Formula & Theory & Remark & Young's modulus [GPa] \\
\hline
glassy Zn$_{0.62}$Ti$_{0.24}$Al$_{0.14}$O$_{1.31}$ & ML-r²SCAN+rVV10 & a learned potential made the glass & 103 \\
amorphous Ta62Si29B9 & ML-DFT (r2SCAN) & a learned potential made the glass; the modulus is about 15% above a fully relaxed glass's & 210 \\